Estimates, from a fitted model

For each compound: ML-estimated band gap [eV]; ML-estimated mean atomic volume [Å³]; ML-estimated thermal conductivity [W/mK]
Tl₆Co(TeO₅)₂ 2.22 16.9 0.90
PrAgTe2 [R-3m] 1.14 30 0.91
SiO₁.₉S₀.₁ 7.57 14.0 4.51
Na₀.₁Rb₀.₉ScSe₂O₆ 5.10 16.4 1.58
LiCd(NO₂)₃ 3.31 12.2 1.60
TmMnPbO4 1.52 13.3 1.78
Tb₂Te₃ 0.76 31 1.06
hexagonal Ca₆FeSb₃.₅As₁.₅ [P6₃/mcm, no. 193] 0.70 28 1.32
Tl₂TeSe₆ 1.07 28 0.485
Cs₂HfMnTe₄ 1.67 40 0.64
VMo₀.₂I₁.₈ 1.82 31 1.09
SnNCl 2.51 19.1 8.1
Ca₃W₀.₉₂Cr₀.₀₈O₆ 3.30 12.9 2.47
Mo0.65W0.35S0.62Se1.38 1.67 19.6 21.3
BeSi2Ag2P4 1.26 17.4 3.03
Au₀.₉₆BaLaNa₀.₀₄Se₃ 2.08 28 0.80